Estimated by a model fitted to DFT

P63/mcm Hf5Si3(10-11) on Im-3m W(111) | surrogate r2SCAN+rVV10 | interface separation energy: 4.48 J/m²